Approximate values from a learned model for materials that may not exist.

| formula | symmetry | method | remark | result |
|---|---|---|---|---|
| MgO(100) covered by Cu$_{6}$Sn$_{5}$(001), coincidence cell 2 | - | ML-r2SCAN+rVV10 with HSE06 band edges | this method failed a lab check | n-type Schottky barrier height 3.5 eV |
| Yb(110) deposited on monoclinic Al$_{2}$O$_{3}$(100) | - | ML-r2SCAN+rVV10 | this method failed a lab check | work of separation W$_{sep}$ 0.8 J m⁻² |
| C$_{4}$H$_{9}$NOS$_{2}$ | #2 | ML-r2SCAN meta-GGA | - | ε$_{s}$ 4.0 |
| Pt with Ba in solid solution (600 K) | - | ML-r2SCAN meta-GGA | - | free energy of grain boundary segregation -2.0 eV |